Estimates, from a fitted model

ML-estimated formation enthalpy [eV/atom]
InWO4 (indium tungsten oxide) -2.06
Ag2GeO3 -1.01
NdRhSe3 (neodymium rhodium selenide) -1.27
Yb2C2O2 -2.05
Rb3Tb3FeH15 (rubidium terbium iron hydride) -0.44
NaBrF4 -1.63
EuYO3 (europium yttrium oxide) -3.73
Cs2Al2O(TaO4)2 -3.07
MgCs4(ClO)2 -2.01
Cu2As5 (copper arsenide) -0.05
NiB3Mo3 -0.50
Na2SnF6 (sodium tin fluoride) -2.92
Pt0.75P0.25S1.9 -0.35
CaNiH4 (calcium nickel hydride) -0.39
intermetallic La2Ag17 -0.13
Ag3LiTe2 -0.38
Au0.0098Ta0.9751S2 -1.17
SiFe4C4 0.02
CeSeS2 -1.61
NaCl-type CeC -0.48
CeMgF6 (cerium magnesium fluoride) -3.90
H0.015Br0.035CdP2 -0.21
Li3BaB5O10 -2.75
BeAl2ZnH2S6 -0.99